These calculated values have been blurred a little, so none is exact

hcp ruthenium [P63/mmc], v_Ru-mediated Ta_Ru diffusion / approximate r2SCAN / energy barrier for three-dimensional migration: 2.33 eV
sapphire (alumina), defect pair of substitutional Ga on the Al site and interstitial O / approximate HSE06 / binding energy E_b (positive = bound) for (Ga_Al-O_i)′′ formed from Ga_Al× + O_i′′: 0.55 eV